Values estimated by a neural network for possibly hypothetical materials (not calculations).

We ran ML-DFT-r2SCAN on Si5Sn8W2N(3 1 0) (space group C2/m) and found that its vacuum work function is 4.39 eV. We ran ML-DFT-r2SCAN on Be22Mo (space group Fd-3m) and found that its orientation-averaged linear expansion coefficient α(300 K) is 10.1 ×10⁻⁶ K⁻¹. When a-(SiO2)0.71(Y2O3)0.29 is calculated with ML-r²SCAN+rVV10 (remark: a learned potential made the glass), the dens. is 3.76 g cm⁻³. When WSe(As2Se7) (space group C2/m) is calculated with ML-DFT-HSE06, the optical dielectric constant is 8.7. We ran ML-DFT-HSE06 on the (0001) surface of Hg(NO3)2 (space group P-3) (from the bulk band edges) and found that its valence band maximum below the vacuum level is 8.61 eV. When tetragonal ZrSiS (001) covered by rhombohedral RbNdS2 (0001) is calculated with ML-r²SCAN+rVV10 (remark: this method failed a lab check), the work of interfacial separation is 0.28 J/m2. We ran ML-r²SCAN+rVV10 on the (021) surface of Nb5ZrTe4 (space group Cmmm) and found that its E_surf is 0.70 J/m2. We ran ML-r²SCAN+U on Ba3Sn4SbV8O32 (space group P1) and found that its modulus of rigidity (G) is 30.5 GPa.